Machine-learning estimates, not calculations

According to estimated r2SCAN+rVV10, a P6₃/mmc Be(0001)/Pm3̄m ScF₃(100) stack (remark: this method failed a lab check: work of separation) has a work of separation of 0.5 J/m².

At the estimated r2SCAN+rVV10 level, a P6₃/mmc Tb(0001)/Fd3̄m YRh₂(100) stack shows a work of separation of 3.71 J/m².

According to estimated r2SCAN+rVV10, a P6₃/mmc Ru₂B₃(101̄1)/F4̄3m NbRuSb(100) stack (remark: this method failed a lab check: work of separation) has a work of separation of 3.19 J/m².

According to estimated r2SCAN+rVV10, a P6₃/mmc TiSe(101̄0)/Fm3̄m Pd(110) stack has a work of separation of 2.56 J/m².

At the estimated r2SCAN+rVV10 level, a Cmcm BaZnOS(110)/P3̄m1 Pr₂O₂Se(0001) stack shows a work of separation of 1.12 J/m².

According to estimated r2SCAN+rVV10, a Fm3̄m Al(111)/P4̄2₁c Pd₄Se(110) stack has a work of separation of 4.29 J/m².

According to estimated r2SCAN+rVV10, a Pm3̄n Mo₃Ge(100)/Pm3̄m TmAu(100) stack has a work of separation of 3.76 J/m².

At the estimated r2SCAN+rVV10 level, R-3m B6As(10-11) on P21/c SrBiO3(010) shows a work of separation of 3.37 J/m².

According to estimated r2SCAN+rVV10, Fm-3m LiF(100) on Fm-3m CeO2(110) has a work of separation of 0.64 J/m².

According to estimated r2SCAN+rVV10, Pt₃Sn(111)/GeO₂(0001) (quartz structure) (remark: this method failed a lab check: a work of adhesion's change between two substrates) has a work of separation of 0.5 J/m².

At the estimated r2SCAN+rVV10 level, a Pm3̄n Nb₃Te(111)/Pm3̄m Ba₃SnO(100) stack shows a work of separation of 1.83 J/m².

According to estimated r2SCAN+rVV10, P63/mcm Nb5N6(10-12) on Fm-3m CaF2(111) (remark: this method failed a lab check: work of separation) has a work of separation of 0.93 J/m².

According to estimated r2SCAN+rVV10, an Imm2 Cu₂SnTe₃(101)/P6₃/mmc GaS(0001) stack (remark: this method failed a lab check: work of separation) has a work of separation of 0.25 J/m².

At the estimated r2SCAN+rVV10 level, a R3̄c Ga₂O₃(0001)/R3̄m Sb₂Te₂Se(0001) stack shows a work of separation of 0.41 J/m².

At the estimated r2SCAN+rVV10 level, R-3m PdCoO2(0001) on Pnma HfSi(001) shows a work of separation of 4.85 J/m².

According to estimated r2SCAN+rVV10, P-4m2 InGaAs2(100) [zincblende (110)] on Pnnm FeAs2(101) has a work of separation of 1.3 J/m².

At the estimated r2SCAN+rVV10 level, a Fdd2 Ba₃P₄(010)/I4̄2d CuGaS₂(101) stack shows a work of separation of 0.94 J/m².

At the estimated r2SCAN+rVV10 level, Fm-3m VN(100) on I4/mmm Gd2BiO2(001) shows a work of separation of 2.39 J/m².

According to estimated r2SCAN+rVV10, Ibam SiS2(110) on F-43m ZnS(110) has a work of separation of 0.17 J/m².

At the estimated r2SCAN+rVV10 level, an I4/mcm W₂B(211)/Pm3̄m CsAu(110) stack (remark: this method failed a lab check: work of separation) shows a work of separation of 1.46 J/m².

At the estimated r2SCAN+rVV10 level, a Pm3̄m TbHg(111)/Pm3̄m Ti₃AlC(111) stack shows a work of separation of 3.04 J/m².

According to estimated r2SCAN+rVV10, a Fddd TiSi₂(111)/P6₃/mmc Re(0001) stack has a work of separation of 4.11 J/m².

According to estimated r2SCAN+rVV10, I4/mcm CoSn2(100) on I4/mcm Hf2Si(101) has a work of separation of 2.52 J/m².

At the estimated r2SCAN+rVV10 level, a Pnma NiSi(001)/Cmcm CaTi₂O₄(021) stack shows a work of separation of 2.93 J/m².

According to estimated r2SCAN+rVV10, Pd(001) on RhSi(110) (FeSi structure) (remark: this method has passed no lab check, and failed one on pairs that react) has a work of separation of 3.84 J/m².

According to estimated r2SCAN+rVV10, a Fddd Ag₂SO₄(011)/Fm3̄m NaI(110) stack has a work of separation of 0.71 J/m².

At the estimated r2SCAN+rVV10 level, I4/mcm Ir3Si(001) on Fm-3m Th(100) shows a work of separation of 4.78 J/m².

According to estimated r2SCAN+rVV10, Tl(0001)/TiO₂(101) (rutile structure) (remark: this method failed a lab check: a work of adhesion's change between two substrates) has a work of separation of 0.56 J/m².

According to estimated r2SCAN+rVV10, a R3̄m Bi₄Se₃(0001)/Pm3̄m VRh₃(100) stack has a work of separation of 2.75 J/m².

According to estimated r2SCAN+rVV10, a F4̄3m BAs(111)B/P3̄m1 AgScSe₂(0001) stack has a work of separation of 1.01 J/m².

At the estimated r2SCAN+rVV10 level, a P3̄m1 PtS₂(0001)/F4̄3m CdTe(111)B stack shows a work of separation of 0.3 J/m².

According to estimated r2SCAN+rVV10, a Fm3̄m Rh(110)/C2/c NdB₃O₆(101̄) stack (remark: this method failed a lab check: work of separation) has a work of separation of 1.16 J/m².